Surrogate-model predictions

Crystal; Space group; System; Functional; Result
alpha-quartz SiO2; P3221; N on O's site next to Se on O's site; surrogate HSE06; binding energy (positive if bound) for N_O^+ + Se_O^+ -> (N_O-Se_O)^2+ 1.52 eV
corundum (Al2O3); -; In_Al–S_O center; surrogate HSE06; binding energy (positive if bound) for Fermi level at the valence band maximum 0.45 eV
monoclinic HfO2; P2_1/c; Sc_Hf–Co_i center; ML-HSE06; binding energy (positive if bound) for Sc_Hf^- + Co_i^+ -> (Sc_Hf-Co_i)^0 0.48 eV
zinc-blende SiC; -; Cd_C–Na_Si center; surrogate HSE06; binding energy (positive if bound) for Cd_C^- + Na_Si^- -> (Cd_C-Na_Si)^2- 1.88 eV
HfZrO4; Pc; Sc_Zr–V_Hf center, ordered alloy; estimated HSE06; binding energy (positive if bound) for Fermi level at the host's own trapped hole's level 0.6 eV